Neural-network predictions for possibly hypothetical materials (not calculations).

orthorhombic U2Te4SeS [Amm2] / ML-r2SCAN+rVV10 / phonon free energy at 1000 K: -494 meV atom⁻¹
rhombohedral RbLuS2 [R-3m] / ML-r2SCAN+rVV10 / phonon free energy at 1000 K: -414 meV atom⁻¹
YZn2Si2 [P-3m1] / ML-DFT (r2SCAN) / phonon free energy at 1000 K: -370 meV atom⁻¹
hexagonal Gd3FeGeS7 [P6_3] / ML-DFT (r2SCAN) / phonon free energy at 1000 K: -377 meV atom⁻¹